Surrogate-model predictions

Calculations on a pair made of Nb at the Hf position and H in an interstitial position in Hf1 O2 (space group Pca2_1) with estimated DFT-HSE06 yield a pairing energy ((Nb_Hf–H_i)^{2-} formed from Nb_Hf^{-} + H_i^{-}, energy cost of separating the pair) of 0.19 eV.
With ML-predicted DFT-HSE06, we obtain for Hf on B's site next to P on As's site in cubic BAs (space group F-43m) a pairing energy ((Hf_B–P_As)^{+} formed from Hf_B^{+} + P_As^{0}, energy cost of separating the pair) of 0.26 eV.
With ML-estimated DFT-HSE06, we obtain for Cl on N's site next to Hf on Al's site in wurtzite AlN (space group P63mc) a pairing energy (Fermi level at the valence band maximum, energy cost of separating the pair) of -1.23 eV.
With ML-estimated DFT-HSE06, we obtain for a vacancy of Zr next to interstitial Be in HfZrO4 (space group Pc) (an ordered alloy) a pairing energy ((V_Zr–Be_i)^{0} formed from V_Zr^{2-} + Be_i^{2+}, energy cost of separating the pair) of 2.88 eV.
Calculations on a pair made of Al at the Ga position and B at the Ga position in beta-Ga2O3 (space group C2/m) with ML-predicted DFT-HSE06 yield a pairing energy (neutral defects, energy cost of separating the pair) of 0.01 eV.
With ML-predicted DFT-HSE06, we obtain for a pair made of Mg at the Zn position and Ni at the Zn position in zincite (ZnO) a pairing energy ((Mg_Zn–Ni_Zn)^{+} formed from Mg_Zn^{0} + Ni_Zn^{+}, energy cost of separating the pair) of -0.02 eV.
Calculations on a pair made of F at the O position and Ga at the La position in hexagonal La2O3 (space group P-3m1) with ML-predicted DFT-HSE06 yield a pairing energy (Fermi level in the middle of the gap, energy cost of separating the pair) of 0.33 eV.
Calculations on a pair made of Li in an interstitial position and Na in an interstitial position in diamond cubic Si with ML-estimated DFT-HSE06 yield a pairing energy (neutral defects, energy cost of separating the pair) of 0 eV.
Calculations on a pair made of Mo at the In position and a native In interstitial in cubic In2O3 with ML-estimated DFT-HSE06 yield a pairing energy (Fermi level at the conduction band minimum, energy cost of separating the pair) of 0.78 eV.
Calculations on a pair made of Se at the C position and Ta at the Si position in 4H-SiC with surrogate DFT-HSE06 yield a pairing energy ((Se_C–Ta_Si)^{3+} formed from Se_C^{2+} + Ta_Si^{+}, energy cost of separating the pair) of -0.49 eV.
With ML-DFT-HSE06, we obtain for a pair made of Ca at the Si position and Ti at the Si position in β-Si3N4 a pairing energy (neutral defects, energy cost of separating the pair) of 0.59 eV.
Calculations on a pair made of As at the Si position and B at the Si position in quartz (SiO2) (space group P3_221) with ML-estimated DFT-HSE06 yield a pairing energy ((As_Si–B_Si)^{+} formed from As_Si^{+} + B_Si^{0}, energy cost of separating the pair) of 0.28 eV.
Calculations on a pair made of substitutional N and substitutional Si in C (space group Fd-3m) with surrogate DFT-HSE06 yield a pairing energy ((N_C–Si_C)^{-} formed from N_C^{-} + Si_C^{0}, energy cost of separating the pair) of 1.3 eV.
Calculations on a pair made of In at the Mo position and Li at the Mo position in 2H-MoS2 (space group P6_3/mmc) with surrogate DFT-HSE06 yield a pairing energy (neutral defects, energy cost of separating the pair) of 0.89 eV.
With ML-DFT-HSE06, we obtain for a pair made of B at the Si position and In at the Si position in hafnon (HfSiO4) a pairing energy ((B_Si–In_Si)^{+} formed from B_Si^{+} + In_Si^{0}, energy cost of separating the pair) of 1.1 eV.
Calculations on Ga on P's site next to interstitial F in zinc-blende GaP (space group F-43m) with ML-DFT-HSE06 yield a pairing energy ((Ga_P–F_i)^{0} formed from Ga_P^{+} + F_i^{-}, energy cost of separating the pair) of 1.09 eV.
With ML-estimated DFT-HSE06, we obtain for a pair made of Be in an interstitial position and H in an interstitial position in α-Al2O3 (space group R-3c) a pairing energy ((Be_i–H_i)^{+} formed from Be_i^{2+} + H_i^{-}, energy cost of separating the pair) of 2.78 eV.
Calculations on a pair made of substitutional As and Co in an interstitial position in diamond-cubic Ge (space group Fd-3m) with ML-DFT-HSE06 yield a pairing energy ((As_Ge–Co_i)^{2+} formed from As_Ge^{+} + Co_i^{+}, energy cost of separating the pair) of -0.38 eV.
Calculations on Li on Ga's site next to Ni on Ga's site in wurtzite GaN (space group P63mc) with ML-estimated DFT-HSE06 yield a pairing energy ((Li_Ga–Ni_Ga)^{-} formed from Li_Ga^{-} + Ni_Ga^{0}, energy cost of separating the pair) of 0.54 eV.
With ML-DFT-HSE06, we obtain for C on O's site next to Mg on Cu's site in Cu2O (space group Pn-3m) a pairing energy (neutral defects, energy cost of separating the pair) of 1.73 eV.
Calculations on Be on In's site next to Ga on P's site in zinc-blende InP (space group F-43m) with estimated DFT-HSE06 yield a pairing energy ((Be_In–Ga_P)^{0} formed from Be_In^{-} + Ga_P^{+}, energy cost of separating the pair) of 0.91 eV.
Calculations on a pair made of Si at the O position and Si at the Zr position in monoclinic ZrO2 (space group P2_1/c) with ML-estimated DFT-HSE06 yield a pairing energy ((Si_O–Si_Zr)^{0} formed from Si_O^{0} + Si_Zr^{0}, energy cost of separating the pair) of 2.32 eV.
Calculations on a pair made of Cu at the Sn position and Zn at the Sn position in rutile SnO2 with estimated DFT-HSE06 yield a pairing energy ((Cu_Sn–Zn_Sn)^{-} formed from Cu_Sn^{-} + Zn_Sn^{0}, energy cost of separating the pair) of 1.29 eV.
With ML-DFT-HSE06, we obtain for a pair made of Cu at the B position and a native N interstitial in B1 N1 (space group F-43m) a pairing energy ((Cu_B–N_i)^{2+} formed from Cu_B^{+} + N_i^{+}, energy cost of separating the pair) of 2.14 eV.